Q: What does ML-r2SCAN+rVV10 with HSE06 band edges give for single-layer SnSe₂ contacted by Al(111) (remark: this method failed a lab check)?
A: The electron barrier height is 0.43 eV.

Task: estimate the ML-r2SCAN+rVV10 with HSE06 band edges result for Se-site Cl in Zn₄Te₃Se (space group P4̄3m) (at the allowed chemical potentials that minimize its formation energy) (remark: further charges may be stable).
Answer: defect formation energy with EF halfway between the VBM and CBM 0.75 eV

Q: What does ML-r2SCAN+rVV10 give for MgIn₂SnO₆ (space group Pna2₁)?
A: The electron effective mass is 0.256 m₀.

Task: estimate the ML-DFT-r2SCAN result for a-Y₀.₅₁Mg₀.₂₂Ti₀.₂Si₀.₀₇O₁.₅₃ (remark: a learned potential made the glass).
Answer: estimated Eg (with band tails) 3.54 eV

Q: What does ML-DFT-r2SCAN give for amorphous silicon yttrium oxynitride (Y/(Si+Y) = 0.12, N/(N+O) = 0.28) (remark: a learned potential made the glass)?
A: The formation energy per atom (ΔEf) is -2.40 eV/atom.

Q: What does ML-DFT-r2SCAN give for V₂CGe (space group Ama2)?
A: The formation enthalpy is -0.46 eV/atom.

Task: estimate the ML-r2SCAN+rVV10 with HSE06 band edges result for Cu₃Au(111) on matlockite-structured LaOCl(001).
Answer: electron barrier height 2.01 eV

Task: estimate the ML-DFT-HSE06 result for a N self-interstitial in GdNbSiN₄ (space group Pmm2) (remark: further charges may be stable).
Answer: E(0/−) - E_VBM 1.32 eV